Ti3TaSn2C2 (space group P3m1, #156) by ML-DFT (r2SCAN) -> worst-axis resistivity scaling figure of merit ρ0 × λ 32.1 ×10⁻¹⁶ Ω m²